ML-r2SCAN gives the (10-11) Ca4IrO6 surface (R-3c, no. 167) a work function of 3.14 eV.
ML-r2SCAN+rVV10 gives SrSi2Se5 (Fd-3m, no. 227) a hole mass of 1.35 m_e.
ML-r2SCAN with hybrid band edges gives a film of Hf0.9B0.1O1.42N0.35 on single-layer WSe2 (remark: a learned potential made the glass; this method failed a lab check) an electron barrier of 1.36 eV.
ML-r2SCAN gives CoInCr2N4 (R-3m, no. 166) an energy of formation of -0.35 eV per atom.
ML-r2SCAN predicts that the Zr_Ni + Ni_Zr antisite pair in NiZrO3 (Cmcm, no. 63) (charge: 0) has an energy to exchange two nearby atoms of 1.74 eV.
ML-r2SCAN predicts that Mg2Co12As2P3N3 (Pm-3m, no. 221) has a shear modulus of 94 GPa.
ML-r2SCAN+rVV10 with HSE06 band edges predicts that Sn at the Bi position in Bi2Te3 (R-3m, no. 166) (remark: further charges may be stable) has a transition level above valence band (0/-1) of 0.08 eV.
ML-HSE06 gives Si at the As position in BaGe2As2 (P42mc, no. 105) (remark: further charges may be stable) a transition level above valence band (0/-1) of 0.14 eV.